Surrogate-model predictions

* Fm-3m ThGe(100) on Fd-3m NdPt2(100): ML-estimated r2SCAN+rVV10 W$_{sep}$ 2.62 J/m^2
* P6$_3$/mmc Be (0001) deposited on Fm$\bar{3}$m K$_2$Se (111): ML-estimated r2SCAN+rVV10 (remark: this method failed a lab check: work of separation) W$_{sep}$ 0.44 J/m^2
* Fd$\bar{3}$m YIr$_2$ (100) deposited on Pm$\bar{3}$m ScRh$_3$ (110): ML-estimated r2SCAN+rVV10 W$_{sep}$ 3.99 J/m^2
* Pm$\bar{3}$m Fe$_4$N (100) deposited on Fm$\bar{3}$m BaO (100): ML-estimated r2SCAN+rVV10 (remark: this method failed a lab check: work of separation) W$_{sep}$ 1.71 J/m^2